Throughout this document, values are a machine-learned model's estimates of what the named functional would produce, not calculations or measurements. Some random noise has been added.

Method: surrogate r²SCAN; property: segregation energy; structure: Bi on a host lattice site at the Rh/Ge(100) interface (remark: an idealized interface); value: -1.1 eV.
For a system consisting of one Au atom in an interstitial position at the interface of PdSn (relaxed from COD 9008938) on Si(111) (remark: an idealized interface), the surrogate r²SCAN segregation energy (negative when the best interface site is more stable than a site inside the semiconductor) is -2.46 eV.
Based on surrogate r²SCAN, the dopant segregation energy (best interface site relative to the semiconductor interior, negative if the interface is preferred) for F at an interstitial site at the plane of contact between Na and Si(110) (remark: an idealized interface) is estimated at -3.3 eV.
If surrogate r²SCAN is used for the As-on-Si substitution in the interfacial region of a-Ta<sub>0.8</sub>Zr<sub>0.2</sub>O<sub>2.4</sub>/SiGe<sub>3</sub>(001) (remark: an idealized interface; a learned potential made the glass), the resulting interface segregation energy (lowest-energy interface site minus semiconductor bulk site) is -0.2 eV.
Checked the surrogate r²SCAN segregation energy (minimum dopant energy over interface sites minus its energy within the semiconductor) for interstitial Ni at the buried interface of a-Y<sub>0.8</sub>Sr<sub>0.2</sub>O<sub>1.4</sub>-covered Si(100) (remark: an idealized interface; a learned potential made the glass) and got about -0.12 eV.
The table lists the surrogate r²SCAN segregation energy per atom (most stable interface position minus a position inside the semiconductor) for Pd at an interstitial site at the buried interface of a-SiO<sub>2</sub>-covered SiGe<sub>3</sub>(001) (remark: an idealized interface; a learned potential made the glass) as about -0.8 eV.
When one Co atom in an interstitial position at the interface of Si(111) with an overlayer of Mg (remark: an idealized interface) is treated with surrogate r²SCAN, the bulk-to-interface transfer energy (dopant energy at the best interface site minus that in the semiconductor) is about -1.44 eV.
For reference, the surrogate r²SCAN interface segregation energy (lowest-energy interface site minus semiconductor bulk site) for an interstitial H atom at the junction of a-HfSiO<sub>4</sub> and Si(100) (remark: an idealized interface; a learned potential made the glass) is -0.2 eV.
